Predictions of a model fitted to DFT for possibly hypothetical materials

Q: What does ML-DFT (r2SCAN) give for RuCoVTiAs$_2$ in P2$_1$/m?
A: The hyperbolic bandwidth is 0.00 eV.

Task: estimate the ML-DFT (r2SCAN) result for FePt5Ir2 in I4/mmm.
Answer: hyperbolic bandwidth 0.00 eV

Task: estimate the ML-DFT (r2SCAN) result for PtPdAl$_3$Mg$_2$ in C2.
Answer: hyperbolic bandwidth 0.00 eV

Q: What does ML-DFT (r2SCAN) give for CaMg2Ga9 in P4/mmm?
A: The hyperbolic bandwidth is 0.00 eV.